These calculated values have been blurred a little, so none is exact.

Within the approximate r2SCAN approximation, the metastable trap level Et − Ev (0/−) for Mg on B's site next to interstitial H in BN (F-43m) takes the value 5.25 eV.
Going by approximate r2SCAN, the interface segregation energy with respect to a bulk-like site in GaAs for a substitutional B impurity (Ga or In site) at the In0.25Ga0.75As/GaAs(001) interface (1.56 x 10^14 cm^-2) should be -0.1 eV.
The approximate r²SCAN (VASP, unrelaxed, k points: 2) number for the change in electron Schottky barrier height of a-Ti0.50(Si,Ge)0.50/Si0.5Ge0.5 contact sample 17 with interstitial As in the film (site 3, neighbors: 3 Ti, 2 Ge, 2 Si) is about 0.0 eV.
Result for a Cd–Zn defect pair (Cd_In–Zn_In) in ZB InP, approximate r2SCAN level, lowest obtained energy ΔE_min at 5.91 Å defect spacing and charge -2, measured from the closest-pair configuration: about -0.27 eV.
In this work, the Em (3D) for the Cu–vacancy pair moving on the Au sublattice in Au (#225, fcc) at the approximate r2SCAN level is 0.50 eV.
The table lists the approximate r²SCAN+rVV10 with HSE06 band edges ΔEc (In4Se3 relative to GeSb2Te4) for orthorhombic In4Se3(100) on a rhombohedral GeSb2Te4(0001) substrate as -0.04 eV.
Based on approximate HSE06, the interface segregation energy with respect to a bulk-like site in Si0.75Ge0.25 for interstitial F at the Si0.75Ge0.25/Si(001) interface (1.69 x 10^14 cm^-2) (remark: the alloy is an ordered stand-in) is estimated at about -0.1 eV.
In this work, the solute-vacancy binding energy (positive = attractive) for the Ge–vacancy pair moving on the Rh sublattice in Rh (#225, fcc) at the approximate r2SCAN level is 0.26 eV.
Turning to a P–Sn defect pair (P_C–Sn_C) in diamond (C) (remark: P_C–Sn_C(-1) may not be converged), the approximate HSE06 trap level Et − Ev (+/−) amounts to 4.60 eV.
This section concerns a N–vacancy defect pair (N_O–V_O) in ordered Hf0.5Zr0.5O2 (#7, modeled as an ordered alloy) (remark: a level of N_O–v_O may be missing), whose trap level Et − Ev (3+/+) in approximate r2SCAN is about 1.30 eV.
Checked the approximate PBE0 trap level Et − Ev (2+/+) for a Zn–vacancy defect pair (Zn_Al–V_N) in w-AlN and got about 1.9 eV.
Modelling ScPd on InAlAs2(001) (remark: this method failed its lab check) with approximate r²SCAN with HSE06 band edges, one finds that the p-SBH is about 1.32 eV.
The Em (3D) for O diffusing interstitially in AlAs (#216, zinc-blende, q = 0) (remark: The program warned of excitonic_instability at the lowest form or on the highest hop, so an electronic state may not be the lowest), according to approximate r2SCAN, is 1.10 eV.
Method: approximate r2SCAN; property: E_bind (N_O^+ + Zr_In^+ -> (N_O-Zr_In)^2+, energy cost of separating the pair); structure: N on O's site next to Zr on In's site in bixbyite In2O3 (Ia-3); value: about 0.37 eV.
According to approximate HSE06, the metastable trap level Et − Ev (5+/4+) for S on O's site in monoclinic HfO2 (P21/c) equals 0.00 eV.
Entry for the Ru–vacancy pair moving on the Nb sublattice in Nb (#229, bcc): approximate r2SCAN Qd = about 4.46 eV.
Going by approximate HSE06, the Em (3D) for Pd diffusing interstitially in In2O3 (#206, bixbyite, q = +2, unpaired electrons: 2) (remark: The lowest form's or the saddle's largest moves, in the smaller cell and then in HSE06, add up to over 0.8 Å, so HSE06's value is less sure; If the spin changes on the way, to 0 unpaired electrons, the barrier in r2SCAN could be as low as 1.35 eV; If the spin changes on the way, to 0 unpaired electrons, the barrier in HSE06 could be as low as 1.25 eV) should be about 1.76 eV.
What does approximate r2SCAN give for the lowest obtained energy ΔE_min at 4.54 Å defect spacing and charge -2, measured from the closest-pair configuration of La on Hf's site next to Lu on Hf's site in monoclinic HfO2 (P21/c)? about -0.02 eV.
